{"formula": "AlGaHf₄", "sg": "No. 97", "xc": "ML-r2SCAN meta-GGA", "bulk modulus [GPa]": 122}
{"formula": "AgScY", "sg": "No. 107", "xc": "ML-r2SCAN+rVV10", "bulk modulus [GPa]": 65}